formula & symmetry & case & theory & remark & result \\
\hline
Zn$_{2}$RaSb$_{2}$ & P$\bar{3}$m1 & - & ML-HSE06 & - & predicted band-gap energy 0.0 eV \\
YNbO4 & C2/c & Au on O's site & ML-HSE06 & further charges may be stable & (+/0) defect level above the top of the valence band 3.2 eV \\
amorphous Si61Mg29Zr5Y5 oxynitride with 15% N & - & - & ML-r2SCAN+rVV10 & a learned potential made the glass & formation energy relative to the pure elements -2.7 eV atom⁻¹ \\
amorphous Zr75Nb10N11Si4 & - & - & ML-r2SCAN & a learned potential made the glass & formation energy relative to the pure elements -0.3 eV atom⁻¹ \\